Cu3Sb3As4S9 in Pnma, antimony-site vacancy by ML-DD-RSH-CAM (remark: further charges may be stable) → (+/0) donor level above the valence band 0.4 eV
NaSr4Li6SiPt3S13 in Imm2, sodium antisite on the strontium site by ML-DFT-HSE06 (remark: further charges may be stable) → (+/0) donor level above the valence band 0.2 eV